Estimated by a model fitted to DFT

Pm-3m AuZn(110) on I4/mmm Ca4As2O(001) by ML-predicted r2SCAN+rVV10 (remark: this method failed a lab check: work of separation) => work of separation 1.25 J/m²
hexagonal Ti(10$\bar{1}$1) on cubic PrB$_6$(111) by ML-predicted r2SCAN+rVV10 => work of separation 3.9 J/m²
CuPd(110) on SrVO3(110) (cubic perovskite structure) by ML-predicted r2SCAN+rVV10 (remark: this method has passed no lab check, and failed one on pairs that react) => work of separation 1.29 J/m²
I4/mmm SrGa4(112) on R-3m CaGa2As2(11-20) by ML-predicted r2SCAN+rVV10 (remark: this method failed a lab check: work of separation) => work of separation 1.23 J/m²
orthorhombic YSi(001) on hexagonal NbSi$_2$(0001) by ML-predicted r2SCAN+rVV10 => work of separation 2.43 J/m²
P63/mmc Ru(10-10) on Pnnm PtGe2(101) by ML-predicted r2SCAN+rVV10 => work of separation 3.68 J/m²
cubic AuZn(110) on trigonal Ta$_2$C(01$\bar{1}$1) by ML-predicted r2SCAN+rVV10 => work of separation 2.79 J/m²
Fm-3m Cu(100) on I4/mcm W5Si3(100) by ML-predicted r2SCAN+rVV10 => work of separation 2.93 J/m²
Pm-3m HfIr3(100) on F-43m GaP(100) by ML-predicted r2SCAN+rVV10 (remark: this method failed a lab check: work of separation) => work of separation 4.38 J/m²
Sr(111)–ZrC(110) interface by ML-predicted r2SCAN+rVV10 (remark: this method has passed no lab check, and failed one on pairs that react) => work of separation 2.39 J/m²
rhombohedral KSmS$_2$(0001) on cubic Li$_2$S(111) by ML-predicted r2SCAN+rVV10 => work of separation 0.39 J/m²
face-centered cubic Rh(100) on rhombohedral KTbS$_2$(0001) by ML-predicted r2SCAN+rVV10 (remark: this method failed a lab check: work of separation) => work of separation 0.52 J/m²
Pb(001)–CaZrO$_3$(001) interface by ML-predicted r2SCAN+rVV10 (remark: this method failed a lab check: a work of adhesion's change between two substrates) => work of separation 0.45 J/m²
orthorhombic Ir$_3$Si$_4$(100) on orthorhombic Sb$_2$S$_3$(100) by ML-predicted r2SCAN+rVV10 (remark: this method failed a lab check: work of separation) => work of separation 1.25 J/m²
cubic LaPd$_3$(100) on anti-Ruddlesden-Popper Na$_4$OI$_2$(001) by ML-predicted r2SCAN+rVV10 (remark: this method failed a lab check: work of separation) => work of separation 0.7 J/m²
hexagonal CaAgAs(10$\bar{1}$0) on PuBr3-type DyCl$_3$(001) by ML-predicted r2SCAN+rVV10 => work of separation 0.75 J/m²
hexagonal YSi$_2$(10$\bar{1}$1) on tetragonal TiAlN$_2$(110) [rock salt (100)] by ML-predicted r2SCAN+rVV10 => work of separation 0.99 J/m²
trigonal CaMg$_2$As$_2$(0001) on cubic GeTe(111) by ML-predicted r2SCAN+rVV10 => work of separation 0.74 J/m²
cubic Pd$_{13}$Te$_3$(100) on cubic ZrIr$_3$(100) by ML-predicted r2SCAN+rVV10 => work of separation 4.12 J/m²
orthorhombic BaB$_2$Se$_6$(001) on orthorhombic LaGaO$_3$(100) by ML-predicted r2SCAN+rVV10 => work of separation 0.49 J/m²
hexagonal Mo$_2$GaC(0001) on bcc Cs(111) by ML-predicted r2SCAN+rVV10 => work of separation 0.81 J/m²
P4132 Nb3Al2C(110) on P63/mmc AuSn(10-11) by ML-predicted r2SCAN+rVV10 => work of separation 2.74 J/m²
hexagonal TaB$_2$(0001) on hexagonal close-packed Lu(10$\bar{1}$1) by ML-predicted r2SCAN+rVV10 => work of separation 4.91 J/m²
cubic NiAl(110) on tetragonal Sr$_2$Nb$_5$O$_9$(001) by ML-predicted r2SCAN+rVV10 => work of separation 1.55 J/m²
tetragonal Ta$_2$Si(112) on trigonal Ti$_3$O(0001) by ML-predicted r2SCAN+rVV10 => work of separation 4.85 J/m²
face-centered cubic Al(100) on hexagonal Sr(0001) by ML-predicted r2SCAN+rVV10 => work of separation 1.57 J/m²
rhombohedral PtTe(0001) on cubic Na$_2$Se(110) by ML-predicted r2SCAN+rVV10 (remark: this method failed a lab check: work of separation) => work of separation 0.39 J/m²
cubic Yb(100) on face-centered cubic Th(100) by ML-predicted r2SCAN+rVV10 => work of separation 1.61 J/m²
hexagonal Zn(0001) on hexagonal Ru(0001) by ML-predicted r2SCAN+rVV10 => work of separation 3.98 J/m²
orthorhombic PtSi(100) on monoclinic InGa$_3$N$_4$(010) [wurtzite (11-20)] by ML-predicted r2SCAN+rVV10 (remark: this method failed a lab check: work of separation) => work of separation 2.54 J/m²
Cmce CoGe2(110) on Pm-3m BaSnO3(110) by ML-predicted r2SCAN+rVV10 (remark: this method failed a lab check: work of separation) => work of separation 1.79 J/m²
L12 NbRh$_3$(110) on Cu3Au-type VIr$_3$(100) by ML-predicted r2SCAN+rVV10 => work of separation 5.51 J/m²